Approximate values from a learned model for real and hypothetical materials:

1. (10-14) TlSmTe2 surface in R-3m, No. 166, from the bulk band edges: ML-DFT-HSE06 (remark: 4f levels left out) VBM depth below vacuum 4.1 eV
2. Sc2TcO2 in I4/mmm, No. 139: ML-r²SCAN+rVV10 modulus of rigidity 91 GPa
3. Os(0001)/Al-terminated AlB2(0001) (aluminium diboride type) interface: ML-r²SCAN+rVV10 (remark: this method failed a lab check) ideal work of separation 4.3 J/m2
4. AuAlWO6 in P21/c, neutral O vacancy, O-rich: ML-DFT-r2SCAN energy of formation 2.1 eV
5. Sc4GeTe8 in F-43m, No. 216: ML-r²SCAN+rVV10 modulus of rigidity 13 GPa
6. FeW on amorphous ZrO2: ML-DFT-r2SCAN (remark: a learned potential made the glass) W_sep (unrelaxed) 3.1 J/m2
7. Ca5Na4Pd in P4/m: ML-r²SCAN+rVV10 estimated energy band gap 0.0 eV
8. AlMg in contact with a-HfO2: ML-DFT-r2SCAN (remark: a learned potential made the glass) W_sep (unrelaxed) 2.0 J/m2